Surrogate-model predictions

Within ML-estimated HSE06, interstitial Fe next to interstitial Mn in monoclinic HfO2 is found to have an energy lowering upon pairing, Fe_i(+1) + Mn_i(+1) → Fe_i–Mn_i(+2) of 0.22 eV.
A H interstitial beside a Te_As substitution in In0.5Ga0.5As, with In and Ga in alternate (001) planes (the real alloy is mostly random) was studied in ML-HSE06 (remark: shallow levels aren't counted), where its E_C − ε(+2/0) equals 0.09 eV.
A substitutional boron impurity complexed with an interstitial vanadium atom in Si was studied in ML-estimated HSE06 hybrid DFT, where its E_bind (B_Si⁻¹ + vanadium_i⁺¹ → (B_Si-vanadium_i)⁰, energy cost of separating the pair) equals 0.56 eV.
The Ca_In-Na_i complex in bixbyite In2O3 was studied in estimated HSE06 (remark: shallow levels aren't counted), where its transition level above valence band (+1/0) equals 0.32 eV.
Within ML-HSE06, Li at a site normally held by W as a nearest neighbour of Mg on the W sublattice in 2H-WSe2 (remark: shallow levels aren't counted) is found to have a transition level for -1/-2 relative to the VBM of 0.86 eV.
Hf on Al's site next to interstitial N in α-Al2O3 was studied in ML-predicted HSE06, where its binding energy for E_F pinned at mid-gap equals 1.5 eV.
The nearest-neighbour configuration of a single Se atom replacing O and the N-on-O substitution in baddeleyite (ZrO2) was studied in ML-predicted HSE06, where its binding energy (positive if they attract) (N_O(+2) + Se_O(+2) → N_O–Se_O(+4)) equals 0.95 eV.
A complex of substitutional Be on the Al sublattice and a N atom at an interstitial site in wurtzite AlN [P63mc] was studied in ML-HSE06, where its binding energy (positive if they attract) (Be_Al(-1) + N_i(+1) → Be_Al–N_i(0)) equals 1.68 eV.